Q: What does ML-r2SCAN meta-GGA give for an isolated Nb impurity in hexagonal hafnium (Hf) (P63/mmc, No. 194)?
A: The heat of solution ΔH_sol from the pure element is 0.64 eV.